Estimates for ideal, clean interfaces

{"formula": "Yb (100)/CrB (010) interface", "xc": "ML-estimated r²SCAN+rVV10", "work of separation [J/m²]": 2.69}
{"formula": "LaScO₃ (001)–In (101) interface", "xc": "ML-estimated r²SCAN+rVV10", "remark": "this method failed a lab check: a work of adhesion's change between two substrates", "work of separation [J/m²]": 0.75}
{"formula": "Pnma SrY2O4(001) on Fd-3m C(110)", "xc": "ML-estimated r²SCAN+rVV10", "work of separation [J/m²]": 1.58}
{"formula": "Fm-3m LaSe(100) on F-43m ZnSe(100)", "xc": "ML-estimated r²SCAN+rVV10", "remark": "this method failed a lab check: work of separation", "work of separation [J/m²]": 0.99}
{"formula": "Co₂MnSi (110)/Rh (100) interface", "xc": "ML-estimated r²SCAN+rVV10", "work of separation [J/m²]": 4.81}
{"formula": "Cu₃Au (111)/CdCN₂ (011̄2) interface", "xc": "ML-estimated r²SCAN+rVV10", "remark": "this method failed a lab check: work of separation", "work of separation [J/m²]": 0.86}
{"formula": "In (110)/Ir (110) interface", "xc": "ML-estimated r²SCAN+rVV10", "work of separation [J/m²]": 3.74}
{"formula": "PdAs₂ (100)/VFeSb (100) interface", "xc": "ML-estimated r²SCAN+rVV10", "remark": "this method failed a lab check: work of separation", "work of separation [J/m²]": 2.8}
{"formula": "Fd-3m LaNi2(110) on Pnma GdGaO3(100)", "xc": "ML-estimated r²SCAN+rVV10", "remark": "this method failed a lab check: work of separation", "work of separation [J/m²]": 2.21}
{"formula": "MgPd (110)/VB₂ (101̄2) interface", "xc": "ML-estimated r²SCAN+rVV10", "work of separation [J/m²]": 2.83}
{"formula": "Pb (111)/InF₃ (101̄4) interface", "xc": "ML-estimated r²SCAN+rVV10", "remark": "this method failed a lab check: work of separation", "work of separation [J/m²]": 0.83}
{"formula": "SiSe₂ (010)/KCl (110) interface", "xc": "ML-estimated r²SCAN+rVV10", "work of separation [J/m²]": 0.2}